Rough figures, taken from calculations and perturbed at random

- HfO2 (space group Pca21), Mg on Hf's site next to Zr on Hf's site: approximate HSE06 (remark: the host may rearrange around Mg_Hf(0)) complex binding energy for neutral pair from neutral constituents (> 0 is attractive) 0.71 eV
- sapphire (aluminum(III) oxide), C_Al–Ge_Al: approximate HSE06 (+1/0) charge transition level above the VBM 4.98 eV